These calculated values have been blurred a little, so none is exact.

Result for the Mo Σ5(310) GB with S and O interstitials at sites 1 and 2, respectively, approximate LDA (VASP, on a learned potential's structure) level, GB segregation energy E<sub>seg</sub> per defect: -2.0 eV.
Q: What is the approximate r2SCAN+rVV10 work of interfacial separation for Fm-3m Co2MnSn(110) on F-43m AlAs(110) (remark: this method failed a lab check: work of separation)? A: about 2.1 J m-2.
Going by approximate DFT (r2SCAN), the highest transition-state energy among solute hops for vacancy-assisted diffusion of substitutional B on Ga sites in GaN (triply negative) should be about 2.3 eV.
The approximate r2SCAN+rVV10 result for the work of interfacial separation of Te<sub>2</sub>SO<sub>7</sub>(110)/Sn<sub>2</sub>S<sub>3</sub>(001) is about 0.3 J m-2.
Approximate r2SCAN+rVV10 with HSE06 band edges VBM of MgAl<sub>2</sub>Se<sub>4</sub> relative to BiOBr for the BiOBr/MgAl<sub>2</sub>Se<sub>4</sub> vdW heterojunction (remark: this method failed a lab check: barrier for holes): about 2.42 eV.
Approximate DFT (r2SCAN) E<sub>bind</sub> of the vacancy-impurity complex (attractive if > 0) for vacancy-assisted diffusion of substitutional Cu on Ta sites in bcc Ta (Im-3m): about 0.35 eV.
For a pair made of a substitutional Ge atom and a substitutional O atom in cubic diamond (C), we find the approximate DFT (r2SCAN) lowest total energy found for defects 2.52 Å apart minus that of the nearest pair in the +2 charge state to be about 1.68 eV.
